Estimated by a model fitted to DFT

{"compound": "wurtzite zinc(II) oxide", "system": "Na–C complex (Na_Zn–C_O)", "method": "estimated HSE06 hybrid DFT", "complex binding energy for C_O[+4] + Na_Zn[−1] → (C_O–Na_Zn)[+3] (isolated defects minus complex) [eV]": 2.8}